Estimates for ideal, clean interfaces

With ML-r2SCAN+rVV10, we obtain for Cmcm NiB(111) on P21/c Ba3P14(010) (remark: this method failed a lab check: work of separation) a separation work of 0.91 J/m².

Calculations on ZrRh3 (111)/SrCl2 (111) with ML-r2SCAN+rVV10 (remark: this method failed a lab check: work of separation) yield a separation work of 0.77 J/m².

With ML-r2SCAN+rVV10, we obtain for MgSiN2 (100) covered by Pd (001) (remark: this method failed its lab check) an ideal work of separation (W_sep) of 2.44 J/m².

Calculations on As2Te3 (201)/SrO2 (001) with ML-r2SCAN+rVV10 yield a separation work of 0.22 J/m².

Calculations on P6/mmm NbAu2(10-10) on P-3m1 CaO2H2(0001) with ML-r2SCAN+rVV10 (remark: this method failed a lab check: work of separation) yield a separation work of 1.6 J/m².

Calculations on C2/m TiO(001) on I4/mcm CoSn2(101) with ML-r2SCAN+rVV10 yield a separation work of 1.75 J/m².

Calculations on P63/mmc Ta2AlC(0001) on P213 PtAl(111) with ML-r2SCAN+rVV10 yield a separation work of 4.61 J/m².

Calculations on Fm-3m Co2MnSi(111) on P63/mmc Ru(0001) with ML-r2SCAN+rVV10 yield a separation work of 4.57 J/m².

Calculations on Sc2S3 (001)/Cu3TaTe4 (110) with ML-r2SCAN+rVV10 yield a separation work of 0.53 J/m².

Calculations on HfRu (110)/Na2HgO2 (001) with ML-r2SCAN+rVV10 (remark: this method failed a lab check: work of separation) yield a separation work of 1.75 J/m².

Calculations on LaB6 (111)/ScPd3 (111) with ML-r2SCAN+rVV10 yield a separation work of 3.51 J/m².

Calculations on UO3 (100)/LaAsTe (001) with ML-r2SCAN+rVV10 yield a separation work of 1.28 J/m².

Calculations on V (110)/LaCuOSe (102) with ML-r2SCAN+rVV10 (remark: this method failed a lab check: work of separation) yield a separation work of 2.31 J/m².

Calculations on corundum-type Al2O3 (11−20) covered by Sn (100) with ML-r2SCAN+rVV10 (remark: this method failed a lab check: a work of adhesion's change between two substrates) yield an ideal work of separation (W_sep) of 0.57 J/m².

With ML-r2SCAN+rVV10, we obtain for P63/mmc Pt2B(10-10) on Fm-3m NaCl(100) (remark: this method failed a lab check: work of separation) a separation work of 0.42 J/m².

Calculations on Sr3Sn2O7 (100)/cubic C (100) with ML-r2SCAN+rVV10 yield a separation work of 1.66 J/m².

With ML-r2SCAN+rVV10, we obtain for Fm-3m CoSi2(111) on I4/m Nb5Se4(110) a separation work of 1.45 J/m².

With ML-r2SCAN+rVV10, we obtain for Be (0001)/TaB2 (0001) a separation work of 4.46 J/m².

With ML-r2SCAN+rVV10, we obtain for Cmcm Gd3NbO7(010) on P21/m Zn3Mo2O9(001) a separation work of 1.75 J/m².

Calculations on LaNi2 (110)/Lu2WO6 (101) with ML-r2SCAN+rVV10 (remark: this method failed a lab check: work of separation) yield a separation work of 1.89 J/m².

Calculations on BaNb7O9 (001)/TbAs (100) with ML-r2SCAN+rVV10 yield a separation work of 1.7 J/m².

With ML-r2SCAN+rVV10, we obtain for P63/mmc Nb2AlC(10-10) on F-43m ScAuSn(110) (remark: this method failed a lab check: work of separation) a separation work of 2.18 J/m².

With ML-r2SCAN+rVV10, we obtain for HfRu (110)/CrO2 (100) a separation work of 3.18 J/m².

With ML-r2SCAN+rVV10, we obtain for Ti3AlC2 (0001)/Ba2CaWO6 (101) (remark: this method failed a lab check: work of separation) a separation work of 0.77 J/m².